ML-r2SCAN predicts that hexagonal VSe (vanadium monoselenide) (P6₃/mmc) has a mean linear thermal expansion at 300 K of 10.9 ppm/K.
ML-PBEsol gives orthorhombic LiBaHf₇O₁₆ (Cmmm) a shear modulus of 80 GPa.
ML-r2SCAN predicts that monoclinic Rb₂AcPuTe₄ (P2/m) has an electronic permittivity by r2SCAN of 5.56.
ML-r2SCAN gives triclinic Er₂MgS₅O₁₉ (P1̄) a static dielectric constant of 6.51.
ML-r2SCAN+rVV10 predicts that S/Cu site exchange in monoclinic RbTa₃NbCu₁₅S₂₀ (Pm) (charge: 0) has an energy to exchange two nearby atoms of 2.99 eV.
ML-r2SCAN gives the Au₃Zn/Si(111) metal-semiconductor junction an interface energy of 0.48 J/m².
ML-r2SCAN gives hexagonal CaTa₁₆Be₃O₃₂(0001) surface (P6₃/mmc) an adsorption energy of H by r2SCAN of -0.99 eV.
ML-r2SCAN predicts that a dilute Ca solute in Ni (Fm-3m) has a heat of solution from its element of 1.81 eV.
ML-PBEsol gives monoclinic CsScHf₃N₅(001) surface (C2/m) a surface energy of 0.18 J/m2.
ML-r2SCAN gives Mg4B6O12Te (I-43m) a predicted band gap of 5.91 eV.
ML-r2SCAN with hybrid band edges predicts that the amorphous Hf₀.₆Ta₀.₄O₂.₂/GaN interface (remark: a learned potential made the glass; this method failed a lab check) has an electron barrier of 1.59 eV.
ML-r2SCANh gives triclinic Be₂SiHgGeP₆ (P1̄) (remark: without LO-TO splitting) a highest zone-center phonon frequency of 584 cm-1.
ML-r2SCAN+U predicts that monoclinic Ca₃Mn₂WO₉ (Cm) has a predicted band gap of 0.27 eV.
ML-r2SCAN+rVV10 with HSE06 band edges predicts that I4̄2d MgGeAs₂(100) grown on F4̄3m InP(110), coincidence cell 2 has a valence offset (film less substrate) of 0.35 eV.
ML-r2SCAN+rVV10 with HSE06 band edges predicts that I4/mmm Sr2ZnN2(001) on P3221 SiO2(10-10) has a valence offset (film less substrate) of 3.79 eV.
ML-r2SCAN+rVV10 gives rhombohedral GaB₄As₅(112̄0) surface (R3m) a surface energy of 1.34 J/m2.